a-Al₆Se₃₀Te₅₃Zn₁₁; ML-r2SCAN with HSE06's shift (remark: a learned potential made the glass; this method failed a lab check); estimated optical band gap (Tauc) 0.74 eV
Zn2GeSnP4 (I-4); ML-DFT-HSE06; static dielectric constant κ 11.7
a-Al₀.₄₁La₀.₂₉Ti₀.₂₇P₀.₀₃O₁.₆₆₅; ML-r2SCAN+rVV10 (remark: a learned potential made the glass); E_form -3.43 eV per atom
Cs₂K₂MgGa₂As₄ (Pban); ML-r2SCAN+rVV10; estimated band gap 1.31 eV
Cu₃Ag (I4/mmm), (112)-oriented surface; ML-DFT-r2SCAN; vacuum work function 4.66 eV
NaSb(AsO4)2 (R-3); ML-DFT-r2SCAN; effective mass (holes) 4.4 m₀
K₂GaSi₄O₁₀F (I4/m); ML-DFT-r2SCAN; G-modulus 36.6 GPa
Hf4ZrCrInRh7 (C2/m); ML-DFT-r2SCAN; estimated band gap 0.00 eV
Ti₃AlC₂/ZnSe(001); ML-r2SCAN with HSE06 band edges (remark: this method failed a lab check); Schottky barrier to the conduction band 0.64 eV
bilayer Ca3Cu2O4I2; ML-r2SCAN+rVV10 (remark: this method failed a lab check); interfacial work of separation 0.284 J/m2
YAs on InP(001); ML-r2SCAN with HSE06 band edges (remark: this method failed a lab check); Schottky barrier to the conduction band 0.35 eV
Al0.4375Ga0.5625As/GaAs0.9375P0.0625 on InAs(001); ML-HSE06 with spin–orbit coupling (remark: this method failed a lab check); valence band lineup (Al₀.₄₃₇₅Ga₀.₅₆₂₅As measured from GaAs₀.₉₃₇₅P₀.₀₆₂₅) -0.22 eV
Sc₂HfO₅ (Cmcm); ML-DFT-r2SCAN; αV/3 at 300 K 4.6 ×10⁻⁶ K⁻¹
PrYO₃/GaN stack; ML-r2SCAN with hybrid band edges (remark: a learned potential made the glass; this method failed a lab check; 4f levels left out); conduction band discontinuity (PrYO₃ relative to GaN) 1.44 eV
Ag₂SrSiTe₄ (Pmm2); ML-DFT-r2SCAN; average LTC at 300 K excluding isotope scattering, from r2SCAN Boltzmann transport calculations 0.40 W m-1 K-1
SiO₂(001) [I4̄2d] with a RbDyO₂(101̄1) overlayer; ML-r2SCAN+rVV10 (remark: this method failed a lab check); separation work 1.89 J/m2
a-Y₀.₄₇Al₀.₄Si₀.₁₃O₁.₅₆₅; ML-r2SCAN+rVV10 (remark: a learned potential made the glass); gravimetric density 4.11 g/cm³
monolayer PtSe₂ in contact with Sb(0001); ML-r2SCAN+rVV10; rigid work of separation 0.27 J/m2
Si₄Ge₂Bi₆Au₉ (C2/m); ML-r2SCAN+rVV10; unscreened plasma frequency 4.12 eV
Ba₃(BO₃)P (P6₃/mmc), Be atom occupying a B lattice site; ML-r2SCAN with HSE06 band edges (remark: further charges may be stable); trap level Et − Ev (-1/0) 0.08 eV
Cd dissolved in Cu at 500 K; ML-DFT-r2SCAN; grain boundary segregation free energy -0.51 eV
amorphous Zr48Ti30Nb22 oxide; ML-r2SCAN+rVV10 (remark: a learned potential made the glass); gravimetric density 4.89 g/cm³
Mn₂BePdS₄ (C2/m), (201̄)-oriented surface, from the bulk band edges; ML-DFT-r2SCAN; ionisation energy 5.59 eV
Ge₅H₇F₃O₂ (P1̄); ML-r2SCAN+rVV10; effective mass (holes) 2.59 m₀